| Compound | Functional | Free energy of segregation to grain boundaries [eV] |
|---|---|---|
| Rh(K) alloy at 600 K | ML-r2SCAN | -1.7 |
| Cu(Ga) alloy at 700 K | ML-r2SCAN | -0.2 |
| Ru(Sc) alloy at 800 K | ML-r2SCAN | -0.5 |
| Au(H) alloy at 700 K | ML-r2SCAN | -0.1 |
| Mn in Co at 600 K | ML-r2SCAN | -0.3 |
| V in Ru at 900 K | ML-r2SCAN | -0.2 |
| Mn in Cu at 450 K | ML-r2SCAN | -0.2 |
| Hg-doped hcp-Co at 400 K | ML-r2SCAN | -0.7 |